- Cu2CdGeSe4 in I-42m, Bi on Ge's site, in the growth that favours it most: ML-r²SCAN with HSE06 band edges (remark: further charges may be stable) defect formation enthalpy with the Fermi energy at midgap 1.34 eV
- rhombohedral ZnTiO3 in R3c, Mn replacing Zn (Mn_Zn), in the growth that favours it most: ML-r²SCAN with HSE06 band edges (remark: further charges may be stable) defect formation enthalpy with the Fermi energy at midgap -0.60 eV